Values estimated by a neural network for possibly hypothetical materials (not simulated directly).

cesium uranium oxide (CsUO3) (Pm-3m, no. 221), (110) surface, from the bulk band edges; ML-DFT-HSE06; ionization energy: 5.73 eV
(100)-oriented barium bismuthate surface (P21/c, no. 14), from the bulk band edges; ML-DFT-r2SCAN; ionization energy: 3.99 eV
Li4Ba3Si2N6 (C2/m), (001) surface, from the bulk band edges; ML-DFT-r2SCAN; ionization energy: 1.72 eV
(110)-oriented ordered GeS0.5Se0.5 surface (Pmc21, no. 26), from the bulk band edges; ML-DFT-HSE06; ionization energy: 5.43 eV
strontium calcium phosphide (SrCa2P2) (P-3m1, no. 164), (0001) surface, from the bulk band edges; ML-r²SCAN+rVV10; ionization energy: 3.00 eV
TlBa2TaO6 (Fm-3m), (110) surface, from the bulk band edges; ML-DFT-HSE06; ionization energy: 6.89 eV
(01-1)-oriented potassium plumbite surface (P-1, no. 2), from the bulk band edges; ML-DFT-r2SCAN; ionization energy: 3.47 eV
Fr2HgI4 (P21/m), (001) surface, from the bulk band edges; ML-r²SCAN+rVV10; ionization energy: 5.32 eV
In3SeBr7 (P3m1), (0001) surface, from the bulk band edges; ML-DFT-HSE06; ionization energy: 7.57 eV
(010)-oriented C4H16Br4N2O2Pb surface (P21/c, no. 14), from the bulk band edges; ML-DFT-HSE06; ionization energy: 6.27 eV
(10-10)-oriented Ac4NS3Cl3 surface (P63mc, no. 186), from the bulk band edges; ML-DFT-HSE06; ionization energy: 5.85 eV
cesium palladium selenide (Cs2PdSe2) (Immm, no. 71), (011) surface, from the bulk band edges; ML-r²SCAN+rVV10; ionization energy: 2.99 eV